Machine-learning estimates, not calculations

Compound & Method & Remark & Result \\
\hline
TiSi2(010) (Fddd)/rhombohedral KLaTe2(01-12) interface & ML-estimated r2SCAN+rVV10 & this method failed a lab check: work of separation & work of separation (WoS) 1.09 J/m2 \\
hexagonal Mg(0001)/cubic Pd3Sn(100) interface & ML-estimated r2SCAN+rVV10 & - & work of separation (WoS) 3.45 J/m2 \\
Sc-terminated ScB2(11−21) covered by Sr(001) & ML-estimated r2SCAN+rVV10 & this method has passed no lab check, and failed one on pairs that react & interfacial cleavage energy 1.22 J/m2 \\
cubic ThTe(111)/tetragonal NbIr(101) interface & ML-estimated r2SCAN+rVV10 & - & work of separation (WoS) 3.14 J/m2 \\